* film of ZnPtF₆ (011̄2) (R3̄) on aluminum tetraoxycarbide (010) (Cmc2₁): ML-r2SCAN+rVV10 shortest distance across 1.78 Å
* film of NdSF (001) (P4/nmm) on AgIn₅Se₈ (001) (P4̄2m): ML-r2SCAN+rVV10 shortest distance across 2.73 Å
* film of calcium (100) (Fm3̄m) on scandium digermanide (010) (Cmcm): ML-r2SCAN+rVV10 shortest distance across 2.82 Å
* film of erbium arsenide (100) (Fm3̄m) on alumina (011̄2) (R3̄c): ML-r2SCAN+rVV10 shortest distance across 2.30 Å
* film of zinc telluride (110) (F4̄3m) on lanthanum antimonide (100) (Fm3̄m): ML-r2SCAN+rVV10 shortest distance across 2.66 Å
* film of BaCu₄S₃ (010) (Cmcm) on lithium bromide (110) (Fm3̄m): ML-r2SCAN+rVV10 shortest distance across 2.64 Å
* film of silver (111) (Fm3̄m) on potassium lanthanum fluoride (001) (P4/mbm): ML-r2SCAN+rVV10 shortest distance across 2.78 Å
* film of niobium arsenide (001) (I4₁md) on tungsten trioxide (001) (P4/nmm): ML-r2SCAN+rVV10 shortest distance across 2.04 Å